ML-DFT (r2SCAN) predicts that Bi3Cd2Sb3O14 in #166 has a magnetic moment per atom of 0.000 μB/atom.